Machine-learning estimates, not calculations

P-Ti3AlC(100) on tetragonal Mn2Au(001) / ML-estimated r2SCAN+rVV10 / work of separation 3.2 J/m²
tetragonal AgInS2(101) on cubic CdSe(100) / ML-estimated r2SCAN+rVV10 / work of separation 0.56 J/m²
cubic HfW2(111) on body-centered cubic Mo(100) / ML-estimated r2SCAN+rVV10 / work of separation 5.4 J/m²
Ca(001) on YB6(111) (calcium hexaboride structure) / ML-estimated r2SCAN+rVV10 (remark: this method has passed no lab check, and failed one on pairs that react) / work of separation 1.48 J/m²
hexagonal MnSb(10-10) on rhombohedral KPrS2(10-14) / ML-estimated r2SCAN+rVV10 (remark: this method failed a lab check: work of separation) / work of separation 0.43 J/m²
tetragonal NbAs(001) on tetragonal Ta5Si3(110) / ML-estimated r2SCAN+rVV10 / work of separation 5.37 J/m²
Pnma SrNbO3(010) on P-6m2 NbN(10-10) / ML-estimated r2SCAN+rVV10 / work of separation 2.54 J/m²
β-Ta2N(0001) on monoclinic NbSb2(001) / ML-estimated r2SCAN+rVV10 / work of separation 4.2 J/m²